ML estimates (not calculations).

| Crystal | Space group | Case | Method | Remark | Result |
|---|---|---|---|---|---|
| MnBeAg2O4 | C2/c | - | ML-r²SCAN | - | electronic part of the relative permittivity at the r²SCAN level 7.5 |
| β-Al1.5In0.25Ga0.25O3/β-Al0.75In0.5Ga0.75O3, (−201) orientation, at the in-plane lattice constant of β-Al1.5Ga0.5O3 | - | - | an ML model of a dielectric-dependent hybrid + SOC | this method failed a lab check | CBM of β-Al0.75In0.5Ga0.75O3 relative to β-Al1.5In0.25Ga0.25O3 -0.9 eV |
| K6 Pb2 Pd1 | P4/ncc | - | ML-r²SCAN | - | E_f -0.2 eV/atom |
| Be15 Co1 O16 | Cm | oxygen hopping between interstitial positions, ion charge: 1, path: the easiest | ML-HSE06 on a learned potential's paths | - | activation energy for migration 0.8 eV |